Values estimated by a neural network.

Formula & Symmetry & Method & Formation energy [eV per atom] \\
\hline
C13H13SN2O2 & No. 4 & ML-r2SCAN+rVV10 & -0.12 \\
Ca2 Cr1 Pd3 & No. 8 & ML-r2SCAN meta-GGA & -0.51 \\